- ZnInFe$_{8}$Ni$_{8}$ (space group Pmmm): ML-r2SCAN reflectance (633 nm) 60.0 %
- ZnIn$_{3}$ (space group I4/mmm): ML-r2SCAN reflectance (633 nm) 90.4 %
- ScPd15Cu4 (space group P4/mmm): ML-r2SCAN reflectance (633 nm) 64.1 %
- BaY$_{4}$Ge$_{3}$ (space group P$\bar{6}$2m): ML-r2SCAN reflectance (633 nm) 45.7 %
- Mn$_{15}$Sn$_{4}$B$_{6}$P$_{5}$ (space group I4/mcm): ML-r2SCAN reflectance (633 nm) 53.7 %
- Mg$_{3}$Sc$_{2}$Co$_{4}$B$_{18}$ (space group P4/mmm): ML-r2SCAN reflectance (633 nm) 48.8 %
- Rh$_{2}$Ni$_{9}$Sb (space group P4/mmm): ML-r2SCAN reflectance (633 nm) 67.7 %
- Zr$_{2}$Pd$_{9}$Sb (space group P4/mmm): ML-r2SCAN reflectance (633 nm) 57.5 %
- Ca$_{2}$In$_{2}$Bi$_{3}$ (space group C2/m): ML-r²SCAN+rVV10 reflectance (633 nm) 47.6 %
- RhBi (space group Fm-3m): ML-r²SCAN+rVV10 reflectance (633 nm) 57.0 %
- FeSiNiAl (space group P4/mmm): ML-r2SCAN reflectance (633 nm) 45.3 %
- ZrTi3B8 (space group P6/mmm): ML-r2SCAN reflectance (633 nm) 55.7 %
- La$_{4}$Zn$_{5}$Al (space group P2/m): ML-r2SCAN reflectance (633 nm) 62.4 %
- Sr$_{2}$Hf$_{3}$GaGe$_{3}$Bi$_{3}$ (space group P$\bar{4}$m2): ML-r2SCAN reflectance (633 nm) 45.4 %
- CaLa$_{2}$Bi$_{9}$ (space group P4/mmm): ML-r²SCAN+rVV10 reflectance (633 nm) 70.9 %
- Zr$_{3}$Cu$_{6}$Y$_{5}$ (space group Immm): ML-r2SCAN reflectance (633 nm) 56.0 %